## As3Mn3RhRu2(102) surface (No. 38)
ML-RPBE results
CO adsorption energy using the revised PBE functional of Hammer, Hansen and Nørskov: -1.5 eV

## ZnInSnS4 (Imma), (031) surface
ML-RPBE results
energy of nitrogen adsorption with the revised Perdew–Burke–Ernzerhof (RPBE) functional: 1.7 eV

## CaCo2Zn3 (P6/mmm), (10-10) surface
an ML model of the study of adsorption in HSE06+D4 (starting from r2SCAN's structures) results
E_ads of CO (HSE06+D4): -1.9 eV

## Pd6SiSn2(10-10) surface (No. 189)
ML-RPBE results
CO adsorption energy using the revised PBE functional of Hammer, Hansen and Nørskov: -0.9 eV

## AgNi6S8 (R-3), (11-20) surface
ML-RPBE results
CO adsorption energy using the revised PBE functional of Hammer, Hansen and Nørskov: -0.9 eV

## Na2Ti6O13 (C2/m), (110) surface
an ML model of the study of adsorption in HSE06+D4 (starting from r2SCAN's structures) results
ΔE_ads of O (HSE06-D4): 2.9 eV

## Dy3Ge4Mn4(107) surface (No. 71)
an ML model of the study of adsorption in HSE06 (starting from r2SCAN's structures) results
adsorption energy E_ads of H at the HSE06 level: -0.8 eV

## Ca2MnRhO6 (C2/m), (001) surface
ML-RPBE results
energy of oxygen adsorption with the revised Perdew–Burke–Ernzerhof (RPBE) functional: 2.3 eV

## Be3F3Pd2(0001) surface (No. 164)
ML-DFT (r2SCAN) results
r2SCAN E_ad(H2O): -0.7 eV

## B13CSc(110) surface (No. 46)
an ML model of the study of adsorption in HSE06+D4 (starting from r2SCAN's structures) results
ΔE_ads of H (HSE06-D4): -1.2 eV

## ordered CoSn0.5Ge0.5Rh(010) surface (No. 63)
ML-RPBE results
CH3 adsorption energy using the revised PBE functional of Hammer, Hansen and Nørskov: 0.9 eV

## ZrTi2Ge (Cmcm), (001) surface
an ML model of the study of adsorption in HSE06 (starting from r2SCAN's structures) results
adsorption energy E_ads of H at the HSE06 level: -1.4 eV